Estimates from a network trained on simulations for possibly hypothetical materials:

a two-layer FeGa$_{2}$S$_{4}$ slab was studied in ML-r2SCAN+rVV10 (remark: this method failed a lab check), where its separation energy per unit area equals 0.263 J m⁻².